Estimates from a network trained on simulations for known or invented materials (not calculations):

Calculations on orthorhombic Cs2Ga2P2S9 (Pmn2_1) with ML-HSE06 yield an estimated band gap of 3.7 eV.
Calculations on Rb12Tl12Si5Te5O32 (Pbca) with ML-G0W0 with spin-orbit coupling yield an estimated band gap of 3.5 eV.
With an ML model of a dielectric-dependent hybrid + SOC, we obtain for the SrxPb1−xHfO3 (x = 0.5)/PbZrxSn1−xO3 (x = 0.75) interface, strained to K0.5Ag0.5TaO3 (001) (remark: this method failed a lab check) a hole barrier from the first layer into the second of 0.2 eV.
With ML-r²SCAN+rVV10, we obtain for the tetragonal Ga3BAs4 (102) surface (I-42m) a surface energy of 0.9 J/m2.
With ML-r²SCAN+rVV10 with HSE06 band edges, we obtain for Cmcm CrB(010) on Fd-3m Ge(111) (remark: this method failed a lab check) an electron barrier of 0.6 eV.
Calculations on the monoclinic Pr2(C2O4)3·6H2O (001) surface (P2_1/c) (from the bulk band edges) with ML-r²SCAN+rVV10 (remark: 4f levels left out) yield an ionization energy of 7.4 eV.
With ML-r²SCAN with HSE06 band edges, we obtain for an arsenic atom occupying a selenium lattice site (As_Se) in tetragonal LaP2Se6 (P4_2/m) (growth conditions giving the lowest defect formation energy) (remark: further charges may be stable) a formation energy with Fermi level in mid gap of 1.2 eV.
With ML-r²SCAN+rVV10, we obtain for Na12(SiN2)5 (C2/m) a formation energy of -0.7 eV/atom.
With ML-HSE06, we obtain for Ba5V3O12Cl (P63/m) an electronic permittivity of 3.2.
Calculations on amorphous Zn0.67Ge0.28In0.05O1.305 with ML-r²SCAN (remark: a learned potential made the glass) yield a static dielectric constant of 12.
Calculations on rhombohedral BaEu2V2O8 (R-3m) with ML-r²SCAN yield a formation energy of -3.1 eV/atom.
With ML-r²SCAN, we obtain for Y4Rh2In5 (P2/m) a bulk modulus of 71 GPa.
Calculations on rhombohedral Cs4Ho3AlTe2S6 (R-3m) with ML-r²SCAN+rVV10 yield a mean electron effective mass of 0.5 m_e.
Calculations on ML MoSSe (Se side down)/RhTe2 with ML-r²SCAN+rVV10 with HSE06 band edges (remark: this method failed a lab check) yield an electron barrier of 1.2 eV.
Calculations on the AlN/In0.1875Al0.125Ga0.6875N interface, strained to GaN (0001) with ML-HSE06 + SOC (remark: this method failed a lab check) yield a hole barrier from the first layer into the second of -0.7 eV.
Calculations on CaAg/BAs(001) with ML-r²SCAN yield an interface energy of -0.8 J/m².
With ML-r²SCAN, we obtain for orthorhombic Ag3Sn (Pmmn) a phonon-limited resistivity at 300 K of 9 μΩ cm.
Calculations on amorphous Sc35P9Se56 with ML-r²SCAN+rVV10 (remark: a learned potential made the glass) yield a formation energy of -1.4 eV/atom.
With ML-r²SCAN with HSE06 band edges, we obtain for NbN/Si(111), with Pd segregated at the interface (remark: this method failed a lab check) an electron barrier of 0.5 eV.
Calculations on bromine in an interstitial position (Br_i) in orthorhombic Sc2TeS2 (Immm) with an ML model of the study of a defect (r²SCAN+rVV10, against HSE06's band edges) (remark: further charges may be stable) yield a defect's formation energy in mid-gap, under the growth that favours it of 1.6 eV.
Calculations on Sr2Rh3As (R-3m) with ML-r²SCAN yield a formation energy of -0.6 eV/atom.
With ML-HSE06, we obtain for an aluminum atom occupying a zinc lattice site (Al_Zn) in tetragonal BeZnGe2As4 (I-4) (remark: further charges may be stable) a transition level above valence band (+1/0) of 1.3 eV.
Calculations on the rhombohedral Co2Si2RuRh (10-11) surface (R3) with ML-r²SCAN yield a work function of 4.8 eV.
With ML-GW (G0W0 from r²SCAN), we obtain for tetragonal Tl4SnO4 (I-4) an estimated band gap of 2.7 eV.